Estimates for ideal, clean interfaces

{"compound": "cubic K (111)/hexagonal Pt₂Si₃ (0001)", "method": "ML-predicted r2SCAN+rVV10", "work of separation per unit area [J m⁻²]": 1.14}
{"compound": "orthorhombic Sr₂Si (100)/HfO₂ (100) [Pca2₁]", "method": "ML-predicted r2SCAN+rVV10", "work of separation per unit area [J m⁻²]": 0.99}
{"compound": "Fm-3m LaMg3(111) on I-42m V3S(110)", "method": "ML-predicted r2SCAN+rVV10", "work of separation per unit area [J m⁻²]": 2.17}
{"compound": "R-3m Ge4As2Te7(0001) on I4/mmm Ba2PbO4(112)", "method": "ML-predicted r2SCAN+rVV10", "work of separation per unit area [J m⁻²]": 0.51}